This document contains no calculations or measurements, only machine-learned estimates of what each named method would give. Some random noise has been added.

If ML-estimated r²SCAN is used for an interface between Pd and Si(110) containing one Sc atom in an interstitial position (remark: an idealized interface), the resulting interfacial dopant segregation energy is -2.9 eV.
ML-estimated HSE pair binding energy (isolated defects minus complex) for neutral pair from neutral constituents for a complex of germanium-site ruthenium and an interstitial manganese atom (Ru_Ge–Mn_i) in zinc blende Si0.5Ge0.5 (F-43m, ordered alloy structure): about 1.68 eV.
The table lists the ML-estimated r²SCAN dopant segregation energy (positive if the dopant prefers the semiconductor interior to every interface site) for Mo at an interstitial site located at the Si(001)/NbB boundary (remark: an idealized interface) as about -3.12 eV.
Turning to the C–Sc complex (CGe–ScGe) in zinc-blende SiGe (F-43m, an ordered alloy), the ML-estimated HSE binding energy (positive if they attract) (between neutral defects) amounts to 0.0 eV.
The ML-estimated r2SCAN+rVV10 functional places the film-substrate work of separation (including relaxation, with the impurity remaining on the surface where it is more stable) for an overlayer of Co(0001) on Pt-ended PtCoO$_{2}$(0001) with 10.4 atoms/nm² of Zr at the buried interface (remark: this method has passed no lab check, and failed one on pairs that react) at 5.2 J/m2.
For interstitial Zr held at a vacancy whose nearest neighbours include four As in diamond-cubic Ge, the interstitial trapping energy (energy before capture minus energy after, neutral charge states throughout) expected from ML-estimated HSE is 1.8 eV.
Q: What is the ML-estimated r²SCAN segregation energy (best interface site versus semiconductor bulk, negative values favour pile-up) for the Hf$_{3}$Si$_{2}$ (U3Si2 type)/Si(111) interface with Bi on a host lattice site (remark: an idealized interface)? A: -1.2 eV.
Density functional theory with ML-estimated HSE puts the binding energy of the complex (neutral defects, energy cost of separating the pair) for a pair made of O-site N and an interstitial Al atom in cubic indium oxide at 3.4 eV.
With ML-estimated r2SCAN+rVV10, the impurity-modified work of separation for Sn(100) deposited over B at a coverage of 0.38 ML on VC(110) (remark: this method has passed no lab check, and failed one on pairs that react) is about 1.22 J/m2.
Method: ML-estimated HSE; property: overall binding energy; structure: a complex of one vacancy and two Mg and one As on adjoining lattice sites in Si (remark: all defects neutral); value: 5.4 eV.
Applied to the interface between W(110) and rock salt-structured TaN(001) containing Zr at a coverage of 1/4 ML (remark: this method has passed no lab check, and failed one on pairs that react), ML-estimated r2SCAN+rVV10 gives the impurity-modified work of separation as 2.3 J/m2.
System: a pair made of an interstitial O atom and an interstitial S atom (O_i–S_i) in Si; functional: ML-estimated HSE; pairing energy (neutral defects, positive = bound): 0.8 eV.
Using ML-estimated HSE, we find that the pairing energy for neutral pair from neutral constituents (energy cost of separating the pair) for Fe at a substitutional site paired with a Mo interstitial defect in α-germanium is about 2.64 eV.
According to ML-estimated HSE, the association energy (neutral defects, energy cost of separating the pair) for the Ag–H complex (Agᵢ–Hᵢ) in zinc-blende gallium monophosphide equals about 1.2 eV.
